Machine-learning estimates, not calculations

At the ML-predicted HSE06 level, S on the O site paired with a Li_i interstitial in monoclinic ZrO2 (P21/c) (remark: shallow levels aren't counted) shows a +1/0 level, VBM-referenced of 4.94 eV. According to surrogate HSE06, interstitial carbon beside a Ca_Ga substitution in zinc-blende GaAs (F-43m) (remark: shallow levels aren't counted) has an energy of the 0/-1 transition above the valence band top of 0.61 eV. According to surrogate HSE06, Al on Hf's site next to a vacancy of Hf in monoclinic HfO2 (remark: shallow levels aren't counted) has a E(0/-1) − E_VBM of 1.23 eV. According to ML-HSE06, interstitial Cr next to interstitial Na in Hf0.5Zr0.5O2 in hafnia's polar orthorhombic form, with Hf and Zr in alternate (001) planes (remark: shallow levels aren't counted) has an energy of the 0/-1 transition above the valence band top of 4.95 eV. At the estimated HSE06 level, Zr substituting for Mg next to Ge on the Mg sublattice in rock-salt MgO (remark: shallow levels aren't counted) shows a location of ε(+1/0) above the valence band edge of 5.15 eV. According to surrogate HSE06, an extra K atom between lattice sites as a nearest neighbour of substitutional Mo on the Ti site in antiferrodistortive SrTiO3 (remark: shallow levels aren't counted) has a transition level above valence band (+3/+2) of 2.64 eV. According to estimated HSE06, the 1NN complex of one H atom in an interstitial position with Hf occupying one Ga site in wurtzite GaN (remark: shallow levels aren't counted) has a ε(+2/0) above the valence band maximum of 2.1 eV. At the ML-predicted HSE06 level, Zr substituting for Ga paired with a Be atom at an interstitial site in zinc-blende GaP (remark: shallow levels aren't counted) shows a +1/0 level, VBM-referenced of 1.82 eV. At the ML-estimated HSE06 level, the As_S-V_S complex in zinc-blende ZnS (F-43m) (remark: shallow levels aren't counted) shows a thermodynamic +2/+1 level above the valence band of 0.23 eV. At the ML-predicted HSE06 level, Na at a Ga site beside substitutional Be on the Ga sublattice in β-Ga2O3 (remark: shallow levels aren't counted) shows a (0/-1) level measured from the valence band maximum of 1.2 eV. At the ML-HSE06 level, substitutional As on the Ge sublattice paired with a Li interstitial in alpha-Ge (remark: shallow levels aren't counted) shows a +2/0 thermodynamic level (from VBM) of 0.56 eV. According to estimated HSE06, interstitial H in the first coordination shell of La substituting for B in zinc-blende BAs (remark: shallow levels aren't counted) has a transition level above valence band (+1/-1) of 1 eV.